amorphous Si58S42 | ML-r²SCAN with HSE06's shift (remark: a learned potential made the glass; this method failed a lab check) | predicted Eg (Tauc) 1.9 eV
a-Al0.51Si0.49O0.68N0.71 | ML-r²SCAN with HSE06's shift (remark: a learned potential made the glass; this method failed a lab check) | predicted Eg (Tauc) 4.9 eV
a-HfO2-GeO2 (molar ratio 89:11) | ML-r²SCAN with HSE06's shift (remark: a learned potential made the glass; this method failed a lab check) | predicted Eg (Tauc) 5.4 eV
a-Se39As38Ge23 | ML-r²SCAN with HSE06's shift (remark: a learned potential made the glass; this method failed a lab check) | predicted Eg (Tauc) 1.2 eV
amorphous Sc42La31B27 oxide | ML-r²SCAN with HSE06's shift (remark: a learned potential made the glass; this method failed a lab check) | predicted Eg (Tauc) 5.6 eV
a-Ge45Se45Ga10 | ML-r²SCAN with HSE06's shift (remark: a learned potential made the glass; this method failed a lab check) | predicted Eg (Tauc) 0.7 eV
amorphous Cu87Zn13 oxide | ML-r²SCAN with HSE06's shift (remark: a learned potential made the glass; this method failed a lab check) | predicted Eg (Tauc) 3.0 eV
a-SiO2-Nb2O5-GeO2 (molar ratio 87.4:9.3:3.3) | ML-r²SCAN with HSE06's shift (remark: a learned potential made the glass; this method failed a lab check) | predicted Eg (Tauc) 5.1 eV